# Predictions of a model fitted to DFT for known or invented materials

ML-DFT-r2SCAN run on cubic HfRuIrZn in F-43m finished: modulus of rigidity (G) = 85 GPa
ML-DFT-r2SCAN run on trigonal FeCaPd in P3112, (2-1-11) face finished: WF = 3.24 eV
ML-r2SCAN with HSE06 band edges run on rhombohedral Ca2Hf7O16 in R-3, vanadium substitutional on Hf (remark: further charges may be stable) finished: (+/0) charge transition level above the VBM = 2.40 eV
ML-DFT-r2SCAN run on monoclinic K3Zn3InAs4 in C2/m finished: ε(0) = 17.2
ML-r2SCAN+rVV10 run on amorphous Sb22S49Ga29 (remark: a learned potential made the glass) finished: energy of formation ΔE_f = -0.46 eV/atom
ML-r2SCAN+rVV10 with HSE06 band edges run on hexagonal MoSe2 (0001)/rhombohedral CaPdF6 (11-20) finished: valence band step from the substrate to the film = 3.50 eV
ML-r2SCAN+rVV10 run on rhombohedral ZrP2Se6 in R3 (remark: without LO-TO splitting) finished: highest-frequency Γ mode without LO–TO splitting = 496 cm⁻¹
ML-DFT-r2SCAN run on a-SiO2/(Y,Nd)O_x/a-HfO2 (Y:Nd = 75:25 in the interlayer) (remark: a learned potential made the glass; this method failed a lab check; the HfO2 is largely crystalline) finished: V_th shift = -0.447 V
ML-DFT-r2SCAN run on Be4GeN4 in Pmma, (011) surface finished: ionization energy = 5.25 eV
ML-r2SCAN+rVV10 run on hexagonal Co in P63/mmc, isolated Sn solute atom finished: heat of solution with respect to the pure elemental solute = 0.71 eV
ML-r2SCAN+rVV10 with HSE06 band edges run on orthorhombic ZnAs (010)/trigonal HfS2 (0001) finished: valence band step from the substrate to the film = 1.42 eV
ML-r2SCAN+rVV10 with HSE06 band edges run on rhombohedral RbPaAs2 in R-3m, Rb-on-As antisite defect, in the growth that favours it most (remark: further charges may be stable) finished: formation energy (E_F = E_g/2) = 2.94 eV